Surrogate-model predictions

{"formula": "C15 ScNi2 (110) grown on hexagonal LiPd (10-10)", "xc": "ML-predicted r2SCAN+rVV10", "work of interfacial separation [J m-2]": 3.7}
{"formula": "cubic ZnS (100) grown on PbFCl-type CaHBr (001)", "xc": "ML-predicted r2SCAN+rVV10", "work of interfacial separation [J m-2]": 0.4}
{"formula": "trigonal MgBe2N2 (10-11) grown on orthorhombic LaYO3 (100)", "xc": "ML-predicted r2SCAN+rVV10", "work of interfacial separation [J m-2]": 1.2}
{"formula": "hexagonal MoSe2 (0001) grown on trigonal ZrSe2 (0001)", "xc": "ML-predicted r2SCAN+rVV10", "work of interfacial separation [J m-2]": 0.3}
{"formula": "I4/mmm TiGa3(001) on I4/mmm Sr2TiO4(001)", "xc": "ML-predicted r2SCAN+rVV10", "remark": "this method failed a lab check: work of separation", "work of interfacial separation [J m-2]": 2.1}
{"formula": "Pnnm Pd2B(101) on P63mc ZnO(11-20)", "xc": "ML-predicted r2SCAN+rVV10", "remark": "this method failed a lab check: work of separation", "work of interfacial separation [J m-2]": 1.5}
{"formula": "tetragonal W5Si3 (101) grown on trigonal AlPO4 (10-10)", "xc": "ML-predicted r2SCAN+rVV10", "remark": "this method failed a lab check: work of separation", "work of interfacial separation [J m-2]": 1}
{"formula": "C2/m BaBiO3(010) on P42/nmc HfO2(100)", "xc": "ML-predicted r2SCAN+rVV10", "work of interfacial separation [J m-2]": 2}
{"formula": "P42/mnm V8N(100) on Fm-3m TiN(100)", "xc": "ML-predicted r2SCAN+rVV10", "work of interfacial separation [J m-2]": 3.5}
{"formula": "Fm-3m TaC(100) on I41/a AgTcO4(112)", "xc": "ML-predicted r2SCAN+rVV10", "remark": "this method failed a lab check: work of separation", "work of interfacial separation [J m-2]": 1.6}
{"formula": "anti-ThCr2Si2-type La2BiO2 (103) grown on cubic ZrIr3 (110)", "xc": "ML-predicted r2SCAN+rVV10", "work of interfacial separation [J m-2]": 2.3}
{"formula": "orthorhombic Y3Ge5 (001) grown on cubic Cu3Au (100)", "xc": "ML-predicted r2SCAN+rVV10", "work of interfacial separation [J m-2]": 2.7}
{"formula": "tetragonal NdOBr (001) grown on cubic NaCl (100)", "xc": "ML-predicted r2SCAN+rVV10", "work of interfacial separation [J m-2]": 0.3}
{"formula": "cubic CoSi2 (110) grown on orthorhombic K2PtS2 (001)", "xc": "ML-predicted r2SCAN+rVV10", "remark": "this method failed a lab check: work of separation", "work of interfacial separation [J m-2]": 0.5}
{"formula": "Ni(111) on B-ended VB2(0001) (aluminium diboride structure)", "xc": "ML-predicted r2SCAN+rVV10", "remark": "this method has passed no lab check, and failed one on pairs that react", "work of separation (WoS) [J m-2]": 4.9}
{"formula": "P-3m1 SrMg2Sb2(0001) on R-3c GaF3(11-20)", "xc": "ML-predicted r2SCAN+rVV10", "work of interfacial separation [J m-2]": 1}